Neither calculated nor measured, every value below is a machine-learned model's estimate of what the named method would find. Some random noise has been added.

We consider SiGe (F-43m) with the Pd-on-Si substitution sitting right next to the Ta_i defect, for which the ML-predicted HSE06 neutral-pair binding energy (positive when the pair is more stable than its separate neutral parts) is about 2.32 eV.
Based on ML-predicted HSE06, the pair stabilization energy (energy saved by combining two neutral defects into a neutral complex) for the nearest-neighbour pair of Cu at an interstitial site and P occupying one O site in TiO2 (P42/mnm) is estimated at 1.20 eV.
As for an overlayer of Ba(110) on ThO2(111) (fluorite structure) with O at an areal density of 6.6 nm^-2 at the buried interface (remark: not checked against measurements), the relaxed work of separation (impurity left on the energetically preferred surface) with ML-predicted r2SCAN comes out at 0.1 J/m2.
The predicted neutral binding energy (referenced to the two isolated neutral defects, positive if pairing is favoured) for the nearest-neighbour pair of a single Na atom replacing Hf and a single Hf vacancy in HfZrO4 (Pc), using ML-predicted HSE06, is 0.1 eV.
